Q: What does ML-r2SCAN and r2SCAN+rVV10 give for monoclinic C28H34N4 (space group C2/m)?
A: The static dielectric constant is 3.69.

Q: What does ML-r2SCAN and r2SCAN+rVV10 give for monoclinic AgInGe2S6 (space group C2)?
A: The static dielectric constant is 9.9.

Q: What does ML-r2SCAN give for tetragonal Cs2U3HfO12 (space group I41/a)?
A: The static dielectric constant is 15.6.

Q: What does ML-r2SCAN, with HSE06's ε∞ give for TiV2MoO10 (space group Pmn21)?
A: The static dielectric constant is 31.2.

Task: estimate the ML-r2SCAN result for orthorhombic Ga2MgO4 (space group Ama2).
Answer: static dielectric constant 7.8

Task: estimate the ML-r2SCAN+U+rVV10 and HSE06 result for monoclinic CrCl2 (space group C2/m).
Answer: static dielectric constant 5.36

Task: estimate the ML-HSE06 result for orthorhombic Sm4Dy4SeSO10 (space group Pna21).
Answer: static dielectric constant 18.7

Q: What does ML-r2SCAN give for monoclinic LiGeSbO5 (space group C2/c)?
A: The static dielectric constant is 9.8.

Q: What does ML-r2SCAN give for trigonal SrPaTaO6 (space group P312)?
A: The static dielectric constant is 17.0.

Q: What does ML-r2SCAN give for orthorhombic Rb2CdSn2S4 (space group Iba2)?
A: The static dielectric constant is 13.2.

Q: What does ML-r2SCAN+U, with HSE06's ε∞ give for triclinic Ni3SrV4O14 (space group P1)?
A: The static dielectric constant is 10.4.

Q: What does ML-PBE0 give for orthorhombic MnSc2O4 (space group Pnma)?
A: The static dielectric constant is 24.3.

Q: What does ML-r2SCAN and r2SCAN+rVV10 give for monoclinic BaLaAuSe3 (space group P21)?
A: The static dielectric constant is 16.3.

Q: What does ML-r2SCAN+U+rVV10 and HSE06 give for triclinic CoInF3 (space group P-1)?
A: The static dielectric constant is 14.8.

Q: What does ML-r2SCAN give for monoclinic K2GaAlSn4 (space group Cc)?
A: The static dielectric constant is 23.9.

Q: What does ML-r2SCAN give for YBiTe3 (space group R-3)?
A: The static dielectric constant is 28.4.

Q: What does ML-r2SCAN and r2SCAN+rVV10 give for tetragonal Y4I3F9 (space group P-4m2)?
A: The static dielectric constant is 11.0.

Task: estimate the ML-r2SCAN result for tetragonal LiZnGaF6 (space group P42nm).
Answer: static dielectric constant 7.0

Task: estimate the ML-r2SCAN+U, with HSE06's ε∞ result for orthorhombic Na5In3Sb2O10 (space group C222).
Answer: static dielectric constant 14.0

Task: estimate the ML-r2SCAN+rVV10 result for CaBaF4 (space group I4/mcm).
Answer: static dielectric constant 9.0

Q: What does ML-r2SCAN and r2SCAN+rVV10 give for monoclinic Tl2B2Se7 (space group C2/c)?
A: The static dielectric constant is 14.5.

Q: What does ML-r2SCAN+U and HSE06 give for monoclinic K2(OH)Cl (space group P21/m)?
A: The static dielectric constant is 5.60.

Q: What does ML-r2SCANh give for trigonal Ba3MgV2O9 (space group P-3m1)?
A: The static dielectric constant is 61.8.

Task: estimate the ML-r2SCAN result for monoclinic Rb3AlO3 (space group C2/m).
Answer: static dielectric constant 8.6

Q: What does ML-r2SCAN give for trigonal ZnF2 (space group P3121)?
A: The static dielectric constant is 6.16.

Q: What does ML-r2SCAN+U, with HSE06's ε∞ give for orthorhombic K6Co2CuSn3O12 (space group Pmn21)?
A: The static dielectric constant is 8.9.

Task: estimate the ML-r2SCAN+U and PBEsol+U result for Sr3Mn2O7 (space group Cmc21).
Answer: static dielectric constant 29.0

Task: estimate the ML-r2SCAN+rVV10 and HSE06 result for triclinic RuC4S4F6 (space group P-1).
Answer: static dielectric constant 4.25

Q: What does ML-r2SCAN give for trigonal Rh4Gd2O9 (space group P-3c1)?
A: The static dielectric constant is 17.0.

Task: estimate the ML-r2SCAN and r2SCAN+rVV10 result for BaCaCdP2 (space group Cmc21).
Answer: static dielectric constant 17.2

Q: What does ML-r2SCAN+U, with HSE06's ε∞ give for monoclinic LaGdCuTiO6 (space group Pc)?
A: The static dielectric constant is 39.2.

Q: What does ML-r2SCANh give for Y2Ge3N4 (space group P-3m1)?
A: The static dielectric constant is 22.9.